Approximate values: calculated results with some random noise added.

For the La_{Al}–Ga_{Al} pair in alpha-aluminum oxide (R-3c), the pairing energy (positive if bound) for neutral pair from neutral constituents at the approximate HSE06 level of theory is -0.5 eV.
We consider the V_{O}–N_{O} pair in wurtzite zinc oxide, for which the approximate HSE06 pairing energy (positive if bound) for E_F at midgap is about 0.53 eV.
Density functional theory with approximate r2SCAN puts the (0 0 1) in-plane migration barrier for Ga diffusing interstitially in WS2 (tungsten disulfide) (P6_3/mmc, bulk 2H, q = +1) (remark: r2SCAN's barrier changed by -0.15 eV from the smaller supercell to the larger, so it may not be converged in the cell's size) at 1.52 eV.
The predicted unrelaxed W_sep for a crystalline Ti3HfN4 electrode on Al2O3, with 2 interfacial O atoms per nm² (remark: a learned potential made the glass), using approximate r2SCAN, is 2.7 J m-2.
The partitioning energy (bulk Ge minus bulk Si0.25Ge0.75) that approximate r2SCAN assigns to Al in place of Ge or Si at the interface of Ge on Si0.25Ge0.75(001) (1.59×10¹⁴ per cm²) (remark: the alloy is an ordered stand-in) is about -0.14 eV.
In approximate r2SCAN, the free energy of grain boundary segregation associated with the Cu host with F solute at T = 450 K is about -1.0 eV.
When Y on Ti's site next to a vacancy of O in anatase TiO2 (I41/amd) (remark: Y_Ti–v_O(+1) is lower with its parts further apart) is treated with approximate HSE06, the pairing energy (positive if bound) for neutral pair from neutral constituents is 2.47 eV.
The upper limit on E_mig for 3D diffusion that approximate r2SCAN assigns to Ta-vacancy-assisted migration of Ta-site Ga in TaN (tantalum nitride) (P-6m2, WC-type) is about 4.00 eV.
In approximate HSE06, the pairing energy (positive if bound) for Fermi level at the host's own trapped hole's level associated with the La_{Zr}–Ge_{Zr} pair in monoclinic zirconium dioxide (remark: the host may rearrange around La_Zr(+2)) is 0.54 eV.
Approximate r2SCAN+rVV10 with HSE06 band edges predicts the conduction band discontinuity ΔE_c (positive if higher in InSe) for InSe on BiITe to be 0.6 eV.
For the H_{i}–F_{O} pair in hexagonal germania, we find the approximate PBE0 pairing energy (positive if bound) for F_{O} (q = -1) + H_{i} (q = +1) -> (F_{O}-H_{i}) (q = 0) to be about 1.6 eV.
Entry for Ge on Si's site next to a vacancy of Si in beta-Si3N4 (P63/m) (remark: Ge_Si–v_Si can rearrange into a lower defect; v_Si can rearrange into a lower defect): approximate PBE0 pairing energy (positive if bound) for Ge_{Si} (q = 0) + V_{Si} (q = 0) -> (Ge_{Si}-V_{Si}) (q = 0) = 0.6 eV.
For the junction between KNbO3 and LaAl0.25Sc0.75O3, (001) orientation, at the in-plane lattice constant of SrHfO3, we find the approximate dielectric-dependent hybrid+SOC valence band discontinuity ΔE_v (positive if higher in KNbO3) to be about 0.41 eV.
We consider a Ru3Zn electrode on SiO2 (remark: a learned potential made the glass; doubtful), for which the approximate r2SCAN with HSE06 band edges hole barrier height is 4.67 eV.
According to approximate r2SCAN, the migration energy barrier along the [0 1 0] direction for B migration by the vacancy mechanism in Ga2O3 (C2/m, β-phase, on Ga's site, paired with a vacancy of Ga, charge -3) equals about 1.9 eV.
When the V_{Si}–V_{O} pair in sinoite (disilicon dinitride oxide) is treated with approximate HSE06, the metastable (+/0) CTL below the CBM is about 5.06 eV.
Estimated electron barrier height for the PdTe2/PtS2 monolayer junction (remark: this method failed a lab check: a barrier's change between two contacts, against spectra) (approximate r2SCAN+rVV10 with HSE06 band edges): 0.58 eV.
The approximate HSE06 functional places the highest saddle-point energy for solute jumps for O-vacancy-assisted migration of O-site N in Y3Al5O12 (YAG) (Ia-3d, garnet, q = -1) (remark: At the highest saddle the closed shell isn't the lowest electronic state) at about 2.8 eV.
